Estimates for ideal, clean interfaces

ML-predicted r2SCAN+rVV10 predicts that Pnma Ir2Si(010) on P63/mmc TiSe(10-10) has a work of separation of 2.27 J/m².

ML-predicted r2SCAN+rVV10 gives cesium hexafluorogermanate (111) (Fm-3m) covered by Zr3O (0001) (R-3c) (remark: this method failed a lab check: work of separation) a work of separation of 0.55 J/m².

ML-predicted r2SCAN+rVV10 predicts that Cu2HgSiS4 (010) (Pmn2_1) covered by lanthanum (0001) (P6_3/mmc) (remark: this method failed a lab check: work of separation) has a work of separation of 2.01 J/m².

ML-predicted r2SCAN+rVV10 gives Pm-3m NdZn(100) on C2/m NbTe2(20-1) a work of separation of 1.77 J/m².

ML-predicted r2SCAN+rVV10 gives Ta5B6 (010) (Cmmm) covered by Co2FeAl (100) (Fm-3m) a work of separation of 5.43 J/m².

ML-predicted r2SCAN+rVV10 gives molybdenum trioxide (100) (Pnma) covered by bismuth trifluoride (101) (Pnma) a work of separation of 0.18 J/m².

ML-predicted r2SCAN+rVV10 predicts that Sc3InN (110) (Pm-3m) covered by NbGa3 (101) (I4/mmm) has a work of separation of 2.68 J/m².

ML-predicted r2SCAN+rVV10 predicts that Pm-3m TiTc(110) on Pm-3m ScPt(110) has a work of separation of 3.38 J/m².

ML-predicted r2SCAN+rVV10 gives the yttrium (0001)/fluorite-type thorium dioxide (111) interface (remark: this method failed a lab check: a work of adhesion's change between two substrates) a work of separation of 1.37 J/m².

ML-predicted r2SCAN+rVV10 gives scandium monosilicide (010) (Cmcm) covered by copper diselenide (010) (Pnnm) a work of separation of 2.05 J/m².

ML-predicted r2SCAN+rVV10 predicts that P21/c SrBiO3(10-1) on R-3m CuGaO2(01-12) has a work of separation of 1.51 J/m².

ML-predicted r2SCAN+rVV10 predicts that LiPd (10-10) (P-6m2) covered by pentaniobium trisilicide (100) (I4/mcm) has a work of separation of 3.31 J/m².

ML-predicted r2SCAN+rVV10 predicts that Imm2 Cu2SnTe3(101) on R-3m La2GeI2(0001) (remark: this method failed a lab check: work of separation) has a work of separation of 0.25 J/m².

ML-predicted r2SCAN+rVV10 gives F-43m GaAs(110) on P63/mmc TlInS2(10-12) a work of separation of 0.66 J/m².

ML-predicted r2SCAN+rVV10 predicts that aluminum arsenide (110) (F-43m) covered by CuAu3 (111) (Pm-3m) (remark: this method failed a lab check: work of separation) has a work of separation of 1.47 J/m².

ML-predicted r2SCAN+rVV10 predicts that SrIn2P2 (0001) (P6_3/mmc) covered by iron (110) (Im-3m) (remark: this method failed a lab check: work of separation) has a work of separation of 2.06 J/m².

ML-predicted r2SCAN+rVV10 gives Ti2AlN (10-10) (P6_3/mmc) covered by pentatitanium trisilicide (10-11) (P6_3/mcm) a work of separation of 2.33 J/m².

ML-predicted r2SCAN+rVV10 gives indium bismuthide (001) (P4/nmm) covered by Zr3O (0001) (R-3c) a work of separation of 2.14 J/m².

ML-predicted r2SCAN+rVV10 predicts that MnIr (101) (P4/mmm) covered by lutetium monosulfide (100) (Fm-3m) has a work of separation of 2.38 J/m².

ML-predicted r2SCAN+rVV10 gives Cmcm YGe(001) on P6/mmm MgB2(10-10) a work of separation of 2.57 J/m².

ML-predicted r2SCAN+rVV10 predicts that SrNiF6 (11-20) (R-3m) covered by tantalum diarsenide (20-1) (C2/m) (remark: this method failed a lab check: work of separation) has a work of separation of 1.31 J/m².

ML-predicted r2SCAN+rVV10 gives BaMg2Bi2 (0001) (P-3m1) covered by platinum(II) sulfide (101) (P4_2/mmc) a work of separation of 1.3 J/m².

ML-predicted r2SCAN+rVV10 predicts that AlInAs2 (100) (P-4m2) [zincblende (110)] covered by cadmium tin phosphide (110) (I-42d) has a work of separation of 1.77 J/m².

ML-predicted r2SCAN+rVV10 gives Pnma MoO3(100) on F-43m CuCl(110) a work of separation of 0.48 J/m².